Rough figures, taken from calculations and perturbed at random

approximate HSE06 predicts that Ca on the Ga site next to Li in place of one Ga atom in monoclinic Ga2O3 has a binding energy, neutral complex from neutral partners of 1.89 eV.
approximate HSE06 gives interstitial H and the La_Ca substitutional defect on neighbouring sites in fluorite CaF2 (remark: La_Ca–H_i(+2) is lower with its parts further apart) a charge-conserving binding energy for La_Ca(+1) + H_i(+1) → La_Ca–H_i(+2) of -1.57 eV.
approximate HSE06 gives substitutional Ga on the Si site paired with a single O interstitial at nearest-neighbour distance in zinc-blende SiGe (F-43m) (an ordered alloy) a binding energy of the neutral pair of -0.35 eV.
approximate HSE06 predicts that C occupying one N site adjacent to a vacancy on the N sublattice in c-BN (remark: C_N–v_N can rearrange into a lower defect; v_N can rearrange into a lower defect) has a binding energy (positive if they attract) (C_N(0) + v_N(+1) → C_N–v_N(+1)) of 1.14 eV.
approximate HSE06 gives Cl on Te's site next to interstitial H in zinc-blende ZnTe a binding energy, neutral complex from neutral partners of 2.55 eV.
approximate HSE06 gives a Ca atom occupying a Ga site next to the Ga vacancy in wurtzite GaN (remark: Ca_Ga–v_Ga(+2) can rearrange into a lower defect; the host may rearrange around Ca_Ga–v_Ga(+2); Ca_Ga–v_Ga can rearrange into a lower defect) a fixed-charge binding energy (q = +2) of 2.62 eV.
approximate HSE06 predicts that one Si atom in place of a host Al atom next to Si occupying one Al site in rhombohedral LaAlO3 (R-3c) has a binding energy (positive if they attract) (between neutral defects) of -0.06 eV.
approximate HSE06 predicts that the Nb_Hf substitutional defect paired with an extra N atom between lattice sites at nearest-neighbour distance in monoclinic HfO2 (P21/c) (remark: Nb_Hf–N_i(-2) can rearrange into a lower defect; Nb_Hf–N_i can rearrange into a lower defect; N_i(-3) can rearrange into a lower defect; the host may rearrange around N_i(-3); N_i can rearrange into a lower defect) has a binding energy (positive if they attract) (Nb_Hf(+1) + N_i(-3) → Nb_Hf–N_i(-2)) of 1.2 eV.